Crystal  Symmetry  Theory  Result
Sc3BSe6  Pnma  ML-r²SCAN+rVV10  predicted bandgap 1.21 eV
Hf4YN4  I4/m  ML-DFT (PBEsol)  G 133 GPa